Ni_Sc in ordered Sc0.5Al0.5N in Pmc2_1 was studied in ML-HSE06 (remark: further charges may be stable), where its (+/0) thermodynamic transition level above the valence band edge equals 0.30 eV.